Q: What does ML-DFT-r2SCAN give for nitrogen in gold at 600 K?
A: The free energy of solute segregation to grain boundaries is -0.33 eV.